ML estimates for materials that may not exist:

When a neutral N monovacancy in AgNTe2 (space group Cmmm, no. 65) (N-rich) is calculated with ML-DFT (r2SCAN), the energy of formation is 1.37 eV.
When AuY4Se2S (space group P6_3/mmc, no. 194) is calculated with ML-DFT (r2SCAN), the bulk modulus B is 81 GPa.
When the bcc Li(110)/orthorhombic Si2N2O(100) contact is calculated with ML-r2SCAN+rVV10 with HSE06 band edges (remark: this method failed a lab check), the n-type Schottky barrier is 2.76 eV.
When Cu2TiGa (space group Fm-3m) is calculated with ML-DFT (r2SCAN), the bulk modulus B is 151 GPa.
We ran ML-r2SCAN+rVV10 with HSE06 band edges on the δ-NbN(100)/orthorhombic Pb3O4(100) contact (remark: this method failed a lab check) and found that its n-type Schottky barrier is 0.17 eV.
When the Sr2CdSc2O6(100) surface (space group Aea2, no. 41) is calculated with ML-DFT (r2SCAN), the E_vac − E_VBM is 4.86 eV.
We ran ML-DFT (PBEsol) on Ga2In2NaN2F (space group I4/mmm, no. 139) and found that its electrical resistivity at 300 K is 21.1 μΩ·cm.
When SrGa2O4 (strontium gallate) (space group I4_1/a, no. 88) is calculated with ML-DFT (r2SCAN), the average linear thermal expansion coefficient at 300 K is 6.9 ppm/°C.